Predictions of a model fitted to DFT for real and hypothetical materials.

formula & space group & functional & interband imaginary permittivity ε″ at 1.5 eV \\
\hline
orthorhombic Ni$_{6}$Bi$_{8}$Rh$_{3}$ & Pcca & ML-r2SCAN+rVV10 & 27.3 \\